Estimated by a model fitted to DFT

Task: estimate the surrogate r2SCAN result for vacancy-assisted Nb on Ga sites (with V_Ga) in charge state -1 in GaN in P63mc (wurtzite).
Answer: migration enthalpy 2.72 eV

Task: estimate the ML-predicted HSE06 result for the C_La-F_O complex in hexagonal La2O3 (remark: shallow levels aren't counted).
Answer: -4/-6 thermodynamic level below the CBM 0.2 eV

Q: What does ML-estimated r2SCAN give for diffusing W interstitials in charge state +1 in HfO2 in P21/c (monoclinic)?
A: The migration barrier is 3.09 eV.

Q: What does surrogate HSE06 give for the 1NN complex of the B interstitial with a single Sn atom replacing B in hexagonal BN?
A: The energy gain upon Sn_B(-1) + B_i(+1) → Sn_B–B_i(0) is 3.06 eV.